# Neural-network predictions (not first-principles results)

With ML-r2SCAN meta-GGA, we obtain for AlMn2Pt9 (space group #123) a B_0 of 233 GPa.

Calculations on amorphous Si30.2Zr4.9O54.5N10.4 with ML-r²SCAN+rVV10 (remark: a learned potential made the glass) yield a dens. of 2.76 g/cm3.

With ML-r2SCAN meta-GGA, we obtain for Ti2W3Zn4 (space group #8) a ΔH_f of -0.08 eV per atom.

Calculations on S2Se2SiSr2 (space group #11) (T = 300 K) with ML-r²SCAN+rVV10 yield a k_L (no isotope scattering) of 0.95 W m⁻¹ K⁻¹.

With ML-r²SCAN+rVV10, we obtain for a Hf5Mg6S16(001) slab (space group #139) a VBM depth below vacuum of 6.00 eV.

Calculations on Ba4InNi3 (space group #25) with ML-r2SCAN meta-GGA yield an estimated bandgap of 0.00 eV.

Calculations on an Ag2FeGaIn2Rh2(0001) slab (space group #147) with ML-RPBE yield an E_ads(H) from RPBE of 0.20 eV.

With an ML model of a dielectric-dependent hybrid + spin-orbit coupling, we obtain for a BaHfxTi1−xO3 (x = 0.25)/SrSnxTi1−xO3 (x = 0.75) heterostructure on SrHfO3(001) (remark: this method failed a lab check) a conduction band offset (second layer relative to the first layer) of 1.02 eV.